monolayer MoSi2N4/IrTe2 interface
functional: ML-r²SCAN+rVV10
unrelaxed work of separation: 0.29 J/m²

monolayer BiOCl/Mo(110) interface
functional: ML-r²SCAN+rVV10
unrelaxed work of separation: 0.89 J/m²